formula  symmetry  theory  remark  result
Y₈CN₃(101̄4)  R3̄m, No. 166  ML-r2SCAN  -  work function Φ 2.81 eV
PtBi₂–InAlP₂(001) interface  -  ML-r2SCAN with HSE06 band edges  this method failed a lab check  electron Schottky barrier 1.28 eV
AgGePS  R3m, No. 160  ML-r2SCAN  -  compression modulus 71 GPa
1L SnS₂ on a TaN(100) electrode  -  ML-r2SCAN+rVV10 with HSE06 band edges  this method failed a lab check  electron Schottky barrier 0.34 eV